A fitted model's guesses for possibly hypothetical materials (not simulated directly).

Calculations on orthorhombic CaAg(010) on a cubic Au(110) substrate, coincidence cell 4 with ML-r²SCAN+rVV10 (remark: this method failed a lab check) yield an interfacial work of separation of 2.50 J/m2.
Calculations on cubic TiIr<sub>3</sub>(110) on a tetragonal Ba<sub>2</sub>ZnN<sub>2</sub>(101) substrate, coincidence cell 3 with ML-r²SCAN+rVV10 (remark: this method failed a lab check) yield an interfacial work of separation of 2.28 J/m2.
With ML-r²SCAN+rVV10, we obtain for tetragonal Mo<sub>2</sub>N(001) on a tetragonal Nb<sub>5</sub>Se<sub>4</sub>(110) substrate (remark: this method failed a lab check) an interfacial work of separation of 1.92 J/m2.
Calculations on tetragonal LuPO<sub>4</sub>(110) on a trigonal SiO<sub>2</sub>(01-11) substrate, coincidence cell 2 with ML-r²SCAN+rVV10 (remark: this method failed a lab check) yield an interfacial work of separation of 1.63 J/m2.
Calculations on Pmc21 InGaN2(100) [wurtzite (11-20)] on Fm-3m AcH2(110) with ML-r²SCAN+rVV10 (remark: this method failed a lab check) yield an interfacial work of separation of 1.90 J/m2.
With ML-r²SCAN+rVV10, we obtain for cubic Al(111) on a tetragonal BaSrTi<sub>2</sub>O<sub>6</sub>(110) [perovskite (100)] substrate (remark: this method failed a lab check) an interfacial work of separation of 1.50 J/m2.
With ML-r²SCAN+rVV10, we obtain for TiSi<sub>2</sub>(010) [Cmcm] on a cubic ZrN(100) substrate (remark: this method failed a lab check) an interfacial work of separation of 2.34 J/m2.
Calculations on monoclinic AlNbO<sub>4</sub>(110) on a rhombohedral CuInO<sub>2</sub>(11-20) substrate with ML-r²SCAN+rVV10 (remark: this method failed a lab check) yield an interfacial work of separation of 1.26 J/m2.
Calculations on cubic KF(100) on a cubic NdHg(100) substrate with ML-r²SCAN+rVV10 (remark: this method failed a lab check) yield an interfacial work of separation of 0.76 J/m2.
Calculations on F-43m CdTe(110) on Fm-3m CaO(100) with ML-r²SCAN+rVV10 (remark: this method failed a lab check) yield an interfacial work of separation of 0.35 J/m2.
With ML-r²SCAN+rVV10, we obtain for orthorhombic P<sub>2</sub>O<sub>5</sub>(100) on a cubic Na<sub>3</sub>OCl(100) substrate, coincidence cell 3 (remark: this method failed a lab check) an interfacial work of separation of 0.43 J/m2.
With ML-r²SCAN+rVV10, we obtain for I41/amd Mo2N(001) on R-3m LiCoO2(0001), fit 2 (remark: this method failed a lab check) an interfacial work of separation of 1.19 J/m2.
Calculations on Pnma Cr3C(010) on P63mc BeO(10-10) with ML-r²SCAN+rVV10 (remark: this method failed a lab check) yield an interfacial work of separation of 1.71 J/m2.
With ML-r²SCAN+rVV10, we obtain for hexagonal PtSb(10-11) on an orthorhombic Cd<sub>2</sub>GeAs<sub>4</sub>(001) substrate (remark: this method failed a lab check) an interfacial work of separation of 1.30 J/m2.
Calculations on I41/amd Mg2NF(101) on P213 RuGe(100) with ML-r²SCAN+rVV10 (remark: this method failed a lab check) yield an interfacial work of separation of 1.71 J/m2.
With ML-r²SCAN+rVV10, we obtain for cubic PtSn<sub>2</sub>(111) on a cubic ZrN(100) substrate (remark: this method failed a lab check) an interfacial work of separation of 1.38 J/m2.